Rough figures, taken from calculations and perturbed at random.

What does approximate r2SCAN+rVV10 with HSE06 band edges give for the CBO (HfNCl − ZrNI) of a vertical HfNCl/ZrNI heterostructure of monolayers? about 0.0 eV.
Note that the approximate r2SCAN (VASP, relaxed, spin orbit: False) n-SBH change for a-Ti$_{0.50}$Si$_{0.50}$/Si contact sample 4 with interstitial Sn in the film (site 2, neighbors: 1 Ti, 6 Si) is 0.1 eV.
For a substitutional gallium impurity at the amorphous-Ti$_{0.50}$Si$_{0.50}$-on-Si contact (sample 7, atomic plane 2, Si site 2, first shell of 1 Ti and 4 Si), the impurity segregation energy from the bulk expected from approximate r2SCAN (VASP, relaxed) is about -0.7 eV.
For the average segregation energy per defect for a Σ = 13 (134) boundary in molybdenum with an atom missing from the expanded site, the approximate r2SCAN (Ansatz, relaxing) value is -2.6 eV.
The entry for YLuO3/Sr0.5Pb0.5Zr0.5Ge0.5O3 on YLuO3(001) records the approximate dielectric-dependent hybrid with spin–orbit coupling VBO (YLuO$_{3}$ − Sr$_{0.5}$Pb$_{0.5}$Zr$_{0.5}$Ge$_{0.5}$O$_{3}$) as 0.31 eV.
As for cubic CdTe(110) grown on monoclinic Bi$_{2}$In$_{4}$S$_{9}$(001), the VBO (CdTe − Bi$_{2}$In$_{4}$S$_{9}$) with approximate r2SCAN+rVV10 with HSE06 band edges comes out at 1.21 eV.
Turning to the N-Li pair (N$_{\mathrm{O}}$–Li$_{\mathrm{i}}$) in monoclinic HfO$_{2}$ (P2$_{1}$/c, no. 14), the approximate r²SCAN metastable ε(+2/+1) − E$_{v}$ amounts to 0.8 eV.
The metastable E$_{c}$ − ε(+2/+1) for the C-La pair (C$_{\mathrm{O}}$–La$_{\mathrm{Zr}}$) in m-ZrO$_{2}$, according to approximate HSE, is about 2.14 eV.
Method: approximate r²SCAN; property: intergranular segregation free energy; structure: Nb solute in hcp Co at 850 K; value: about -0.31 eV.
For Ge on Zr's site next to a vacancy of O in monoclinic ZrO2 (P21/c), the approximate HSE pairing energy (isolated defects minus complex) for neutral defects is about 2.69 eV.
When Al diffusing interstitially in anatase TiO$_{2}$ (q=+3) is treated with approximate HSE, the migration barrier for 3D percolation is about 1.17 eV.
[approximate r²SCAN] The ε(−1/−2) − E$_{v}$ for the F-Hf pair (F$_{\mathrm{O}}$–Hf$_{\mathrm{Y}}$) in cubic Y$_{2}$O$_{3}$ is about 4.92 eV.
The table lists the approximate HSE migration barrier for 3D percolation for O-vacancy-assisted migration of O-site N in bixbyite Sc$_{2}$O$_{3}$ (q=+1) as 1.8 eV.
For reference, the approximate r2SCAN+rVV10 with HSE06 band edges CBO (LaOBr − BiOBr) for a vertical LaOBr/BiOBr heterostructure of monolayers is 2.58 eV.
Evaluating the work of interfacial separation for trigonal Hf$_{2}$N$_{2}$S(0001) with a trigonal Sb$_{2}$Te(0001) overlayer (remark: this method failed a lab check: work of separation) with approximate r2SCAN+rVV10 gives about 0.45 J/m².
Question: For a substitutional Al impurity (Ge or Si site) at the Si$_{0.5}$Ge$_{0.5}$-on-Si(111) interface (1.95×10¹⁴/cm²) (remark: the alloy is an ordered stand-in), what is the interface segregation energy E$_{seg}$ with respect to bulk Si in approximate r²SCAN? Answer: about -0.30 eV.
Q: What is the approximate r²SCAN ε(−1/−3) − E$_{v}$ for the vacancy-H pair (V$_{\mathrm{Si}}$–H$_{\mathrm{i}}$) in beta-Si$_{3}$N$_{4}$ (remark: the host may rearrange around v_Si–H_i(-1))? A: about 1.48 eV.
Checked the approximate HSE06 with spin–orbit coupling VBO (Si$_{0.9375}$Ge$_{0.0625}$ − Si$_{0.78125}$Ge$_{0.21875}$) for Si0.9375Ge0.0625/Si0.78125Ge0.21875 on Si(001) and got about -0.18 eV.
